# Output of a DFT surrogate for real and hypothetical materials (not simulated directly)

ML-r²SCAN run on orthorhombic Sb2TaIn [Ama2, no. 40] finished: formation enthalpy = -0.04 eV atom⁻¹
ML-HSE run on antiperovskite Sr3GeO (1 0 0) [Pnma, no. 62], from the bulk band edges finished: E_vac − E_VBM = 1.82 eV
ML-r²SCAN run on orthorhombic BaNb6O7 (0 1 0) [Cmmm, no. 65] finished: specific surface energy = 0.98 J m-2
ML-r2SCAN+rVV10 run on trigonal AsSe3 [P321, no. 150] finished: formation enthalpy = -0.02 eV atom⁻¹